{"compound": "tetragonal K4UO2(PO4)2", "space_group": "P4_2/nmc", "method": "ML-r2SCAN", "estimated direct gap Eg,dir with spin-orbit coupling included [eV]": 2.2}
{"compound": "rhombohedral RbNdTe2", "space_group": "R-3m", "method": "ML-r2SCAN+rVV10", "remark": "4f levels left out", "estimated direct gap Eg,dir with spin-orbit coupling included [eV]": 2.1}